Machine-learning estimates, not calculations

When a film of cubic TmIn3(100) on cubic CdTe(100) is calculated with ML-predicted r²SCAN+rVV10 (remark: this method failed a lab check: work of separation), the W_sep is 1.18 J/m2.

When a film of cubic ThP(100) on orthorhombic CrB4(001) is calculated with ML-predicted r²SCAN+rVV10, the W_sep is 2.34 J/m2.

We ran ML-predicted r²SCAN+rVV10 on R-3m PtCoO2(11-20) on Im-3m Mo(110) and found that its W_sep is 3.96 J/m2.

When Im-3m Na(100) on Pm-3m BaNbO3(100) is calculated with ML-predicted r²SCAN+rVV10, the W_sep is 0.99 J/m2.

We ran ML-predicted r²SCAN+rVV10 on a film of tetragonal Mo2N(100) on hexagonal Hf5Si3(10-11) and found that its W_sep is 3.51 J/m2.

When a film of orthorhombic BaZnOS(010) on trigonal BaMg2Bi2(10-11) is calculated with ML-predicted r²SCAN+rVV10, the W_sep is 0.43 J/m2.

We ran ML-predicted r²SCAN+rVV10 on P212121 GeF2(011) on F-43m InSb(110) and found that its W_sep is 0.25 J/m2.

We ran ML-predicted r²SCAN+rVV10 on a film of orthorhombic Sr2Nb2O7(010) on cubic ZnSe(110) and found that its W_sep is 0.77 J/m2.